Task: estimate the ML-HSE06 with spin–orbit coupling result for In0.5Ga0.5P/In0.3125Ga0.6875As0.125P0.875 on GaAs(001) (remark: this method failed a lab check).
Answer: VBM of the first layer relative to the second layer -0.11 eV

Q: What does ML-HSE06 with spin–orbit coupling give for the AlxGa1−xP (x = 0.8125)–Si1−xGex (x = 0.15625) heterointerface, strained to In0.25Ga0.75As (110) (remark: this method failed a lab check)?
A: The VBM of the first layer relative to the second layer is -0.77 eV.

Task: estimate the ML-HSE06 with spin–orbit coupling result for In0.6875Ga0.3125As/GaAs on InAs(001) (remark: this method failed a lab check).
Answer: VBM of the first layer relative to the second layer -0.23 eV

Task: estimate the ML-HSE06 with spin–orbit coupling result for GaN/Mg0.375Zn0.625O on Mg0.0625Zn0.9375O(0001) (remark: this method failed a lab check).
Answer: VBM of the first layer relative to the second layer 0.34 eV

Q: What does ML-HSE06 with spin–orbit coupling give for the InxGa1−xAs (x = 0.875)–InxAl1−xAs (x = 0.1875) heterointerface, strained to In0.75Ga0.25As (001) (remark: this method failed a lab check)?
A: The VBM of the first layer relative to the second layer is 0.28 eV.

Task: estimate the ML-HSE06 with spin–orbit coupling result for In0.1875Al0.8125As0.125Sb0.875/AlAs0.125Sb0.875 on GaSb(001) (remark: this method failed a lab check).
Answer: VBM of the first layer relative to the second layer 0.13 eV

Task: estimate the ML-HSE06 with spin–orbit coupling result for the AlAs1−xPx (x = 0.5)–InxGa1−xP (x = 0.3125) heterointerface, strained to Al0.3125Ga0.6875P (001) (remark: this method failed a lab check).
Answer: VBM of the first layer relative to the second layer -0.34 eV

Q: What does ML-HSE06 with spin–orbit coupling give for the CdSe–ZnxCd1−xSe (x = 0.3125) heterointerface, strained to InP (110) (remark: this method failed a lab check)?
A: The VBM of the first layer relative to the second layer is 0.11 eV.

Task: estimate the ML-HSE06 with spin–orbit coupling result for the GaSb–CdSe heterointerface, strained to InP (001) (remark: this method failed a lab check).
Answer: VBM of the first layer relative to the second layer 1.55 eV

Q: What does ML-HSE06 with spin–orbit coupling give for the GaP–GaAs heterointerface, strained to Ge (110) (remark: this method failed a lab check)?
A: The VBM of the first layer relative to the second layer is -0.35 eV.

Task: estimate the ML-HSE06 with spin–orbit coupling result for the ZnxCd1−xSe (x = 0.4375)–InxGa1−xAs (x = 0.625) heterointerface, strained to MgS0.5Se0.5 (110) (remark: this method failed a lab check).
Answer: VBM of the first layer relative to the second layer -0.93 eV

Task: estimate the ML-HSE06 with spin–orbit coupling result for the InAs–InxAl1−xAs (x = 0.5) heterointerface, strained to GaSb (001) (remark: this method failed a lab check).
Answer: VBM of the first layer relative to the second layer 0.10 eV